1. Zn0.375Mg0.625S0.4375Te0.5625/In0.625Al0.1875Ga0.1875As0.75Sb0.25 heterojunction on InAs(001): ML-HSE06+SOC (remark: this method failed a lab check) valence band lineup (first layer measured from the second layer) -0.9 eV
2. Si0.25Ge0.65625Sn0.09375/Si0.71875Ge0.28125 on Si0.90625Ge0.09375(001): ML-HSE06+SOC (remark: this method failed a lab check) valence band lineup (first layer measured from the second layer) 0.7 eV
3. In0.9375Ga0.0625As/In0.75Al0.25As on In0.625Al0.375As(001): ML-HSE06+SOC (remark: this method failed a lab check) valence band lineup (first layer measured from the second layer) 0.2 eV
4. AlAs0.3125P0.6875/In0.375Ga0.625As heterojunction on InAs(001): ML-HSE06+SOC (remark: this method failed a lab check) valence band lineup (first layer measured from the second layer) -0.5 eV
5. InAs0.25P0.75/In0.625Al0.375As0.875P0.125 heterojunction on InP(110): ML-HSE06+SOC (remark: this method failed a lab check) valence band lineup (first layer measured from the second layer) -0.1 eV
6. MgS0.3125Te0.6875/In0.5625Al0.4375As heterojunction on MgS0.3125Te0.6875(001): ML-HSE06+SOC (remark: this method failed a lab check) valence band lineup (first layer measured from the second layer) -0.8 eV
7. AlAs/ZnSe heterojunction on GaP0.625Sb0.375(001): ML-HSE06+SOC (remark: this method failed a lab check) valence band lineup (first layer measured from the second layer) 0.5 eV
8. Zn0.6875Cd0.3125S/Al0.125Ga0.875As heterojunction on InP(001): ML-HSE06+SOC (remark: this method failed a lab check) valence band lineup (first layer measured from the second layer) -1.3 eV
9. AlP0.8125Sb0.1875/In0.5Ga0.5As on GaAs(001): ML-HSE06+SOC (remark: this method failed a lab check) valence band lineup (first layer measured from the second layer) -0.6 eV
10. Hg0.4375Zn0.4375Cd0.125Te/Hg0.6875Zn0.3125Te heterojunction on CdTe(001): ML-HSE06+SOC (remark: this method failed a lab check) valence band lineup (first layer measured from the second layer) -0.1 eV
11. Al0.375Ga0.625As0.4375P0.5625/InP0.9375Sb0.0625 heterojunction on AlAs(001): ML-HSE06+SOC (remark: this method failed a lab check) valence band lineup (first layer measured from the second layer) -0.3 eV
12. Al0.0625Ga0.9375P0.1875Sb0.8125/In0.25Al0.5625Ga0.1875As0.4375Sb0.5625 heterojunction on AlP0.125Sb0.875(110): ML-HSE06+SOC (remark: this method failed a lab check) valence band lineup (first layer measured from the second layer) 0.4 eV